Learned estimates of DFT results for known or invented materials (not first-principles results):

Within ML-r²SCAN, intermetallic Li3Cu4 (R3) is found to have an interband ε2 (2 eV) of 8.0.